Estimated by a model fitted to DFT

compound  symmetry  case  functional  migration barrier [eV]
garnet Al<sub>5</sub>O<sub>12</sub>Y<sub>3</sub>  -  Ni<sub>i</sub> diffusion, q = +1  surrogate r2SCAN  0.51
bixbyite In<sub>2</sub>O<sub>3</sub>  -  W<sub>i</sub> diffusion, q = +2  estimated r2SCAN  1.76
4H-CSi  -  diffusion of Si-site O via Si vacancies, q = -1  surrogate r2SCAN  6.5
θ-Al<sub>2</sub>O<sub>3</sub>  -  Mo<sub>i</sub> diffusion, q = +6  surrogate HSE06  2.41
zinc-blende SZn  -  diffusion of Zn-site W via Zn vacancies, q = -2  estimated HSE06  1.76
SiO2  P3221  Ba migration by the interstitial mechanism, α-quartz, charge +2  ML-predicted HSE06  0.36
TiO2  P42/mnm  Ba migration by the vacancy mechanism, rutile, on Ti's site, paired with a vacancy of Ti, charge -6  ML-r2SCAN  2.16
bixbyite O<sub>3</sub>Sc<sub>2</sub>  -  Mn<sub>i</sub> diffusion, q = 0  ML-r2SCAN  0.85
β-N<sub>4</sub>Si<sub>3</sub>  -  Ge<sub>i</sub> diffusion, q = +1  estimated r2SCAN  0.12
fcc Ni  -  diffusion of Ni-site Ru via Ni vacancies  ML-r2SCAN  1.42
orthorhombic F<sub>3</sub>Y  -  Co<sub>i</sub> diffusion, q = +3  ML-predicted HSE06  1.89
wurtzite OZn  -  diffusion of Zn-site Zr via Zn vacancies, q = 0  estimated HSE06  1.51